Surrogate-model predictions

crystal	symmetry	system	method	remark	result
monoclinic HfO2	P21/c	substitutional Mn on the Hf sublattice paired with a Cu atom at an interstitial site	ML-estimated HSE06	shallow levels aren't counted	(+1/0) level measured from the valence band maximum 2.13 eV
β-Ga2O3	-	Na on the Ga site paired with Si substituting for O	estimated HSE06	shallow levels aren't counted	0/-1 thermodynamic level (from VBM) 3.49 eV
wurtzite GaN	P63mc	nearest-neighbor pair of a gallium atom at an interstitial site and the nitrogen vacancy	estimated HSE06	shallow levels aren't counted	location of ε(0/-1) above the valence band edge 3.17 eV
cubic Y2O3	Ia-3	nearest-neighbor pair of substitutional S on the O sublattice and Be substituting for Y	ML-estimated HSE06	shallow levels aren't counted	location of ε(+1/-1) above the valence band edge 2.34 eV